W(110) coating on LiTaO3(11−20) (lithium niobate type)
functional: ML-r²SCAN+rVV10
remark: this method failed a lab check
reversible work per unit area to separate the interface into two free surfaces: 2.2 J/m^2

CuAu(101) coating on TiAl-ended Ti3AlN(111) (antiperovskite type)
functional: ML-r²SCAN+rVV10
remark: this method failed a lab check
reversible work per unit area to separate the interface into two free surfaces: 3.9 J/m^2

Zn(0001) on Ta-ended TaB2(0001) (aluminium diboride structure)
functional: ML-r²SCAN+rVV10
remark: this method failed a lab check
reversible work per unit area to separate the interface into two free surfaces: 3.5 J/m^2

Cr(110) coating on B-ended TaB2(0001) (aluminium diboride type)
functional: ML-r²SCAN+rVV10
remark: this method failed a lab check
reversible work per unit area to separate the interface into two free surfaces: 4.6 J/m^2